{"formula": "Na4H2O", "sg": "Pbam, #55", "xc": "ML-r2SCAN meta-GGA", "hole effective mass mp* [m0]": 4.7}
{"formula": "RbK3Bi2S5", "sg": "Cm", "xc": "ML-r2SCAN meta-GGA", "hole effective mass mp* [m0]": 2.84}
{"formula": "Yb2ScTaO6", "sg": "R3, #146", "xc": "ML-r2SCAN meta-GGA", "hole effective mass mp* [m0]": 24.6}
{"formula": "LaAgCdF6", "sg": "I-4m2", "xc": "ML-r2SCAN meta-GGA", "hole effective mass mp* [m0]": 12.7}